Neither calculated nor measured, every value below is a machine-learned model's estimate of what the named method would find. Some random noise has been added.

System: the interface between Ca(001) and ScB2(10-11) (aluminium diboride structure) containing an amount of H equivalent to 1.75 ML (remark: this method has passed no lab check, and failed one on pairs that react); functional: estimated r2SCAN+rVV10; relaxed work of separation: 1.6 J/m2.
For the interfacial work of separation (both surfaces relaxed, impurity retained by the one that binds it more strongly) for the Cd(0001)/B-ended aluminium diboride-type AlB2(0001) interface with 9.2 atoms of S per square nanometre (remark: not checked against measurements), the estimated r2SCAN value is 0.2 J/m2.
Question: For the Pd(111)/KTaO3(110) (cubic perovskite structure) interface with 0.36 ML of Ti (remark: this method failed a lab check: a work of adhesion's change between two substrates), what is the impurity-modified work of separation in estimated r2SCAN+rVV10? Answer: about 1.5 J/m².
For a film of Cr(110) on NaF(001) (rock salt structure) with a sheet density of 1.3e15 F atoms per cm² at the interface (remark: this method failed a lab check: a work of adhesion's change between two substrates), the estimated r2SCAN+rVV10 work of separation (relaxed, with the impurity staying on whichever surface gives the lower energy) is 0.7 J/m².
[estimated r2SCAN] The relaxed separation work (lower of the values for leaving the impurity on the film or on the substrate) for the RuAl(110)/NiGe(011) (MnP structure) junction incorporating 8.4 atoms/nm² of C (remark: not checked against measurements) is 1.7 J/m2.
For NiAl(110) in contact with Sc-ended aluminium diboride-type ScB2(11-21) across an interface containing C at an areal density of 2.4 nm^-2 (remark: not checked against measurements), the relaxed separation work (lower of the values for leaving the impurity on the film or on the substrate) expected from estimated r2SCAN is 2.2 J/m².
For an overlayer of Ta(110) on AlF3(11-20) (rhombohedral trifluoride structure) with 1.0e15 B atoms per square centimetre at the buried interface (remark: not checked against measurements), the film-substrate work of separation (including relaxation, with the impurity remaining on the surface where it is more stable) expected from estimated r2SCAN is about 0.4 J/m².
The estimated r2SCAN value of the relaxed interfacial work of separation for the Bi(0001)/W-ended tungsten carbide-type WC(0001) junction incorporating N impurities at 5.1e14 cm⁻² (remark: not checked against measurements) is 0.71 J/m2.
Result for the interface between Sn(100) and caesium chloride-type RuSi(110) containing H at a coverage of 0.62 ML (remark: this method has passed no lab check, and failed one on pairs that react), estimated r2SCAN+rVV10 level, work of separation: about 1.0 J/m².
Here the impurity-modified work of separation for the Pt(111)/ZrO2(001) (baddeleyite structure) interface with an amount of Al equivalent to 1/2 ML (remark: this method failed a lab check: a work of adhesion's change between two substrates) is given by estimated r2SCAN+rVV10 as 2.2 J/m².
The estimated r2SCAN number for the relaxed work of separation (cost per unit area of detaching the film, with the impurity on the more favourable face) of Bi(0001) on Sc-ended ScB2(0001) (aluminium diboride structure) with 9.9 atoms of S per square nanometre between them (remark: not checked against measurements) is about 0.36 J/m².
Going by estimated r2SCAN, the relaxed work of separation (cost per unit area of detaching the film, with the impurity on the more favourable face) for an interface holding 5.6 atoms of Cr per square nanometre between Cr(110) and scheelite-type PbWO4(101) (remark: not checked against measurements) should be 1.5 J/m².
If you need the work of separation (relaxed, with the impurity staying on whichever surface gives the lower energy) for Sn(100) bonded to Nb-ended Nb2AlC(0001) (211 MAX structure) with C at 9.0 atoms per nm² in between (remark: not checked against measurements), estimated r2SCAN gives 1.6 J/m2.
In the estimated r2SCAN+rVV10 description of Cu(001) on N-ended TaN(0001) (tungsten carbide structure) with B at a coverage of 0.38 ML between them (remark: this method has passed no lab check, and failed one on pairs that react), the relaxed interfacial work of separation is 1.9 J/m².
Estimated r2SCAN+rVV10 | the Ga(010)/ThO2(110) (fluorite structure) interface with an amount of F equivalent to 0.25 ML (remark: this method failed a lab check: a work of adhesion's change between two substrates) | relaxed separation work | 1.5 J/m2
